Neural-network predictions for materials that may not exist (not first-principles results):

[ML-r2SCAN+rVV10] 1L-WSi2N4 on a Sb(0001) electrode: unrelaxed work of separation W_sep = 0.25 J m-2
[ML-r2SCAN+rVV10] 1L-ZrS3 on a ZrSiSe electrode: unrelaxed work of separation W_sep = 0.30 J m-2
[ML-r2SCAN+rVV10] 1L-ZrS2 on an Au(111) electrode: unrelaxed work of separation W_sep = 0.62 J m-2
[ML-r2SCAN+rVV10] 1L-PtS2 on a TaN(100) electrode: unrelaxed work of separation W_sep = 2.85 J m-2
[ML-r2SCAN+rVV10] monolayer GaSe on AuAl2(111): unrelaxed work of separation W_sep = 0.35 J m-2
[ML-r2SCAN+rVV10] monolayer GaSe on Y(0001): unrelaxed work of separation W_sep = 4.73 J m-2
[ML-r2SCAN+rVV10] monolayer PdS2 on As(0001): unrelaxed work of separation W_sep = 0.28 J m-2
[ML-r2SCAN+rVV10] monolayer PbI2 on Hf(0001): unrelaxed work of separation W_sep = 2.65 J m-2
[ML-r2SCAN+rVV10] monolayer PtSe2 on Pd(110): unrelaxed work of separation W_sep = 1.77 J m-2
[ML-r2SCAN+rVV10] 1L-MoTe2 on a Bi(01-12) electrode: unrelaxed work of separation W_sep = 0.36 J m-2
[ML-r2SCAN+rVV10] 1L-GeSe on a Cu(111) electrode: unrelaxed work of separation W_sep = 1.21 J m-2
[ML-r2SCAN+rVV10] 1L-arsenene on a NiAl(110) electrode: unrelaxed work of separation W_sep = 1.11 J m-2
[ML-r2SCAN+rVV10] 1L-phosphorene on a Re(10-10) electrode: unrelaxed work of separation W_sep = 4.82 J m-2
[ML-r2SCAN+rVV10] 1L-MoSe2 on a Bi(01-12) electrode: unrelaxed work of separation W_sep = 0.36 J m-2
[ML-r2SCAN+rVV10] 1L-SnS on a Fe(110) electrode: unrelaxed work of separation W_sep = 3.09 J m-2
[ML-r2SCAN+rVV10] 1L-MoTe2 on a VN(100) electrode: unrelaxed work of separation W_sep = 0.61 J m-2